F6SrZr (space group R-3m) was studied in ML-r2SCAN+SOC, where its r2SCAN gap with SOC equals 7.04 eV. Within ML-r2SCAN+SOC, BeHgO2 (space group I-42d) is found to have a r2SCAN gap with SOC of 0.51 eV. AlHSe2 (space group Pca2_1) was studied in ML-r2SCAN+SOC, where its r2SCAN gap with SOC equals 2.94 eV. BiO6Rb2Sr (space group Pbca) was studied in ML-r2SCAN+SOC, where its r2SCAN gap with SOC equals 0.85 eV. BeBr4KTl (space group P2_1/m) was studied in ML-r2SCAN+SOC, where its r2SCAN gap with SOC equals 4.15 eV. Within ML-r2SCAN+SOC, O4PTl3 (space group Pmn2_1) is found to have a r2SCAN gap with SOC of 2.39 eV. Within ML-r2SCAN+SOC, Rb3Sb2Y (space group Ibam) is found to have a r2SCAN gap with SOC of 1.21 eV. Within ML-r2SCAN+SOC, As2CdHfO8 (space group P2_1/m) is found to have a r2SCAN gap with SOC of 3.66 eV.